ML-r²SCAN+U gives Ta6MnRb2Cl18 [R-3] a highest phonon frequency of 344 cm-1.